# Neural-network predictions (not simulated directly)

[ML-DFT-r2SCAN] Mn2Sn8Ir5Pt [Pc, no. 7]: interband ε2 (3 eV) = 13.6